A fitted model's guesses for materials that may not exist.

* La2 Mg3 Rh2 (C2/m, monoclinic): ML-r2SCAN Im ε_inter at ħω = 2 eV 17.7